# Surrogate-model predictions for known or invented materials (not simulated directly)

With ML-HSE06 on a learned potential's paths, we obtain for diffusion of interstitial B in B₂Pr₂O₇ [Imma] (ion charge: 2, path: the easiest) a migration barrier of 1.01 eV.

Calculations on O migration by the vacancy mechanism in Cu3SnO5 [P1] (charge: -2, path: the easiest) with ML-r²SCAN on a learned potential's paths yield a migration barrier of 0.82 eV.

With ML-r²SCAN on a learned potential's paths, we obtain for vacancy-mediated Li self-diffusion in Li₂MnSi₄O₁₀ [P1̄] (ion charge: 2, path: the easiest) a migration barrier of 1.07 eV.

With ML-r²SCAN on a learned potential's paths, we obtain for Co migration by the vacancy mechanism in LuCo2Sb [Fm-3m] (path: the easiest) a migration barrier of 1.66 eV.